Properties predicted by machine learning for possibly hypothetical materials (not simulated directly)

When Ag(100) grown on NaCl(110), coincidence cell 4 is calculated with ML-r2SCAN+rVV10 (remark: this method failed a lab check), the work of interfacial separation is 0.44 J m⁻².